Throughout this document, values are a machine-learned model's estimates of what the named functional would produce, not calculations or measurements. Some random noise has been added.

Based on surrogate r2SCAN+rVV10, the film-substrate work of separation (including relaxation, with the impurity remaining on the surface where it is more stable) for TiN(001) (rock salt structure) coated with Rh(111), with 10.1 atoms/nm² of F at the boundary (remark: this method has passed no lab check, and failed one on pairs that react) is estimated at about 0.8 J/m².
With exchange and correlation described by surrogate r2SCAN+rVV10, the separation energy per unit area (after relaxation, impurity kept on the side that minimizes the energy) for an overlayer of Cu(111) on M′-fergusonite-type YTaO4(010) with B at 10.2 atoms per nm² at the buried interface (remark: this method failed a lab check: a work of adhesion's change between two substrates) is 1.0 J/m2.
Surrogate r2SCAN+rVV10 puts the interfacial work of separation for the Os(0001)/rutile-type TiO2(100) boundary decorated with 1.3e15 H atoms per square centimetre (remark: this method failed a lab check: a work of adhesion's change between two substrates) at about 0.6 J/m2.
Entry for Na(110) deposited over S at a coverage of 1 ML on B-ended aluminium diboride-type ZrB2(0001) (remark: this method has passed no lab check, and failed one on pairs that react): surrogate r2SCAN+rVV10 relaxed interfacial work of separation = 0.6 J/m2.
Going by surrogate r2SCAN+rVV10, the relaxed film-substrate work of separation for TiAl(101) on TaN-ended Ta2N(11-21) (ε-Fe2N structure) with H at an areal density of 10.8 nm^-2 where the two meet (remark: this method has passed no lab check, and failed one on pairs that react) should be about 2.6 J/m2.
Q: What is the surrogate r2SCAN+rVV10 work of separation (relaxed separated slabs minus the joined interface, per unit area, with the impurity on its preferred side) for Pb(001) deposited over 1.12 ML of N on FeSi-type RhSi(110) (remark: this method has passed no lab check, and failed one on pairs that react)? A: about 1.30 J/m².
Surrogate r2SCAN+rVV10 predicts the impurity-modified work of separation for Co(0001) in contact with ThO2(111) (fluorite structure) across an interface containing 2.1e14 F atoms per square centimetre (remark: this method failed a lab check: a work of adhesion's change between two substrates) to be 1.0 J/m2.
Estimated work of separation after relaxation for Fe(110) bonded to ZnF2(110) (rutile structure) with 9.7e14 C atoms per square centimetre in between (remark: this method failed a lab check: a work of adhesion's change between two substrates) (surrogate r2SCAN+rVV10): 1.18 J/m².
The table lists the surrogate r2SCAN work of separation (relaxed separated slabs minus the joined interface, per unit area, with the impurity on its preferred side) for an interface holding 12.9 atoms of Mg per square nanometre between Cr(110) and N-ended antiperovskite-type Ti3AlN(001) (remark: not checked against measurements) as about 2.1 J/m2.
What does surrogate r2SCAN give for the relaxed interfacial work of separation of the Cu(001)-on-ζ-Fe2N-type V2C(111) interface carrying 0.86 ML of Zr (remark: not checked against measurements)? about 3.2 J/m².
Modelling Tl(0001) on BaWO4(001) (scheelite structure) with 10.3 atoms/nm² of H where the two meet (remark: not checked against measurements) with surrogate r2SCAN, one finds that the relaxed separation work is about 0.1 J/m2.
Property: work of adhesion (energy per area to part the interface into relaxed surfaces, leaving the impurity where the energy is lower); system: the Pd(001)/C-ended tungsten carbide-type WC(0001) junction incorporating 2.3e14 F atoms per square centimetre (remark: this method has passed no lab check, and failed one on pairs that react); surrogate r2SCAN+rVV10 value: 3.5 J/m².
Estimated work of adhesion (energy per area to part the interface into relaxed surfaces, leaving the impurity where the energy is lower) for N-ended tungsten carbide-type TaN(0001) covered first with B at 0.42 monolayer coverage and then with CuZn(110) (remark: this method has passed no lab check, and failed one on pairs that react) (surrogate r2SCAN+rVV10): about 1.26 J/m2.
Our surrogate r2SCAN estimate of the relaxed film-substrate work of separation for the interface between W(110) and N-ended tungsten carbide-type TaN(10-12) containing 7.0 atoms of H per square nanometre (remark: not checked against measurements) is about 2.4 J/m².
Q: What is the surrogate r2SCAN+rVV10 interfacial work of separation for Hf-ended HfB2(0001) (aluminium diboride structure) coated with Ru(0001), with Al at an areal density of 6.7 nm^-2 at the boundary (remark: this method has passed no lab check, and failed one on pairs that react)? A: about 3.8 J/m2.
In this work, the relaxed separation work for the Cr(110)/Fe2P-type Pd2Si(11-21) interface after the addition of a sheet density of 1.2e15 B atoms per cm² (remark: this method has passed no lab check, and failed one on pairs that react) at the surrogate r2SCAN+rVV10 level is 2.59 J/m².
Surrogate r2SCAN+rVV10 relaxed work of separation (cost per unit area of detaching the film, with the impurity on the more favourable face) for the Pt(001)/α-cristobalite-type SiO2(101) junction incorporating 3.3e14 atoms/cm² of Mn (remark: this method failed a lab check: a work of adhesion's change between two substrates): 0.89 J/m².
